Learned estimates of DFT results for known or invented materials (not first-principles results):

[ML-r²SCAN] Lu₃RhO₆ in Ia-3, at T = 300 K: frequency below which phonons contribute 90% of κL = 118 cm⁻¹
[ML-r2SCAN+U] CuGeV4O12 in C2: density of states effective mass of holes = 10.4 mₑ
[ML-r²SCAN] Y₃Ga₂Co₂Si₃Mo in Fm-3m: bulk resistivity × electron mean free path = 24.9 ×10⁻¹⁶ Ω m²
[ML-r²SCAN] V₃Cr₃Si₂ in R3m: absorptive part ε2 of the complex permittivity for 633 nm light = 37.0